Estimates from a network trained on simulations for materials that may not exist

We ran ML-r²SCAN on a neutral Nb vacancy (Vac_Nb) in K4Zr6Nb3V2Ru5 (P4/mmm, tetragonal) (μ_Nb at the Nb-rich limit) and found that its E_form is 2.4 eV.
We ran ML-r²SCAN+rVV10 on Ta (110) on V-terminated SrVO3 (001) (remark: this method failed a lab check) and found that its interfacial work of separation is 3.9 J/m².